Surrogate-model predictions

* PtSn2(111)/TaP(103) interface: surrogate r2SCAN+rVV10 work of separation (WoS) 1.17 J/m^2
* Nb3Te(110)/Ca3GeO(121) interface: surrogate r2SCAN+rVV10 (remark: this method failed a lab check: work of separation) work of separation (WoS) 1.78 J/m^2
* YbHg(110)/HoTl(110) interface: surrogate r2SCAN+rVV10 work of separation (WoS) 2.03 J/m^2
* I4/mmm MoSi2(110) on Fd-3m HfW2(111): surrogate r2SCAN+rVV10 work of separation (WoS) 5.04 J/m^2
* Cu2ZnGeSe4(101)/KTaO3(110) interface: surrogate r2SCAN+rVV10 work of separation (WoS) 0.76 J/m^2
* PtAl(100)/Ni2Si(101) interface: surrogate r2SCAN+rVV10 work of separation (WoS) 3.11 J/m^2
* P6/mmm ZrB2(10-11) on C2/m TaSb2(20-1): surrogate r2SCAN+rVV10 work of separation (WoS) 1.96 J/m^2
* Ru2Si(001)/Pd7Se4(110) interface: surrogate r2SCAN+rVV10 work of separation (WoS) 3.04 J/m^2
* Au(111)/PbO(001) (litharge structure): surrogate r2SCAN+rVV10 (remark: this method failed a lab check: a work of adhesion's change between two substrates) interfacial cleavage energy 0.74 J/m^2
* ScPd3(100)/IrO2(110) interface: surrogate r2SCAN+rVV10 work of separation (WoS) 3.85 J/m^2
* MgB4(001)/BaPdS2(010) interface: surrogate r2SCAN+rVV10 work of separation (WoS) 1.25 J/m^2
* TiTc(100)/LaSe(100) interface: surrogate r2SCAN+rVV10 work of separation (WoS) 2.45 J/m^2
* SrGa4(112)/InGaAs2(100) [zincblende (110)] interface: surrogate r2SCAN+rVV10 (remark: this method failed a lab check: work of separation) work of separation (WoS) 1.13 J/m^2
* CoAl(110)/ReB2(10−10) (rhenium diboride structure): surrogate r2SCAN+rVV10 (remark: this method has passed no lab check, and failed one on pairs that react) interfacial cleavage energy 4.48 J/m^2
* CuInSe2(110)/LiAlGe(110) interface: surrogate r2SCAN+rVV10 work of separation (WoS) 1.49 J/m^2
* KYS2(0001)/ZnAl2S4(111) interface: surrogate r2SCAN+rVV10 work of separation (WoS) 0.93 J/m^2